All results below come from a machine-learned surrogate that estimates what the named method would give; none is a calculation or measurement. Some random noise has been added.

For As on O's site next to Pd on Al's site in theta-Al2O3 (C2/m), ML-HSE gives the binding energy (positive if they attract) (between neutral defects) as 1.4 eV.
Estimated E_bind (neutral pair from neutral constituents, energy cost of separating the pair) for a vacancy of In next to Pt on In's site in bixbyite In2O3 (Ia-3) (ML-HSE): 1.2 eV.
What does ML-r²SCAN give for the segregation energy per dopant atom of a single zinc interstitial at the interface between Ti2Pd and silicon(110) (remark: an idealized interface)? -2.6 eV.
Next is an interface holding sulfur at a coverage of 0.40 ML between titanium nitride (001) and tantalum nitride (10-10) (tungsten carbide type) (remark: this method has passed no lab check, and failed one on pairs that react), where ML-r²SCAN+rVV10 puts the work of adhesion (energy per area to part the interface into relaxed surfaces, leaving the impurity where the energy is lower) at 0.46 J/m2.
Checked the ML-HSE Eb (neutral pair from neutral constituents, > 0 is attractive) for the Re_{Si}–Mn_{Si} pair in diamond cubic Si (Fd-3m, no. 227) and got 2.20 eV.
Using ML-HSE, we find that the binding energy of the complex (neutral pair from neutral constituents, positive means attraction) for the Ta_Si–H_i complex in zinc-blende Si0.5Ge0.5 (ordered alloy) is about 1.8 eV.
For a defect pair of a substitutional Ca impurity and the Cl interstitial in diamond-cubic germanium, the ML-HSE E_bind (isolated defects minus complex) for neutral defects is 2.23 eV.
